## Ag3Ga2Sr [P6/mmm, hexagonal]
ML-r²SCAN results
C12: 47 GPa

## Gd3NbO6 [Cmc2_1, orthorhombic], at a temperature of 300 K
ML-r2SCAN+U results
specific-heat-weighted anharmonic phonon linewidth in percent of frequency: 2.3

## AgPd5Zn2 [Immm, orthorhombic]
ML-r²SCAN results
E_coh: 3.6 eV/atom

## BaCo4Fe12Si5Y [P3m1, trigonal]
ML-r²SCAN results
solar energy absorption of an opaque layer: 43 %

## CsMgSe3Y [Cmcm, orthorhombic]
ML-r2SCAN+rVV10 and r2SCAN results
m*_pol (electron): 1.2 m₀

## CsPo2Ti [C2/c, monoclinic]
ML-r2SCAN+rVV10 shifted to the HSE06 gap results
zero-frequency electronic refractive index: 2.5

## F8PtZn2 [I222, orthorhombic]
ML-r2SCAN and HSE06 results
longitudinal e_max: 0.1 C/m²

## Na4(SH)2Se [I4/mmm]
ML-r²SCAN results
r2SCAN band gap without spin-orbit coupling: 3.2 eV